Estimated by a model fitted to DFT

Within ML-predicted HSE06, one Co atom in an interstitial position and N at a site normally held by O side by side in monoclinic HfO2 is found to have a complex binding energy, N_O(0) + Co_i(+2) → N_O–Co_i(+2) of 1.37 eV.
Within ML-DFT-HSE06, Al on C's site next to vanadium (V, which isn't a vacancy) on Si's site in 4H-SiC [P63mc] is found to have a pair binding energy for Al_C^0 + vanadium_Si^+ -> (Al_C–vanadium_Si)^+ (energy cost of separating the pair) of 1.14 eV.
An extra Na atom between lattice sites as a nearest neighbour of Zn at a site normally held by Si in diamond cubic Si was studied in ML-HSE06, where its binding energy of the neutral pair equals 1.58 eV.
Within estimated HSE06, Sr on Ga's site next to interstitial Li in wurtzite GaN is found to have a defect-pair binding energy for Sr_Ga(0) + Li_i(+1) → Sr_Ga–Li_i(+1) of 0.36 eV.